Neither calculated nor measured, every value below is a machine-learned model's estimate of what the named method would find. Some random noise has been added.

Question: For Au(001) on lithium metasilicate-type Li2SiO3(100) with a sheet density of 1.2e15 O atoms per cm² where the two meet (remark: this method failed a lab check: a work of adhesion's change between two substrates), what is the interfacial work of separation (both surfaces relaxed, impurity retained by the one that binds it more strongly) in ML-r2SCAN+rVV10? Answer: about 0.29 J/m².
The ML-HSE06 data give the binding energy (separated minus paired, all defects neutral) for substitutional Cr on the Cd site adjacent to In substituting for Cd in zinc-blende CdTe as about 0.44 eV.
Note that the ML-r2SCAN segregation energy (negative when the best interface site is more stable than a site inside the semiconductor) for a single Sn atom replacing Si at the plane of contact between NbPt2 and Si(110) (remark: an idealized interface) is -0.6 eV.
Note that the ML-HSE06 pairwise binding energy for the Hf_i defect paired with the Cd-on-Sn substitution at nearest-neighbour distance in rutile SnO2 (remark: all defects neutral) is 5.0 eV.
The ML-HSE06 number for the defect-pair binding energy (all species neutral, positive for attraction) of the Sb_N substitutional defect directly beside interstitial Zr in wurtzite GaN is about 0.8 eV.
Density functional theory with ML-r2SCAN+rVV10 puts the work of adhesion (energy per area to part the interface into relaxed surfaces, leaving the impurity where the energy is lower) for Ir(001) on zircon-type ZrSiO4(100) with F at 4.2 atoms per nm² between them (remark: this method failed a lab check: a work of adhesion's change between two substrates) at 1.36 J/m².
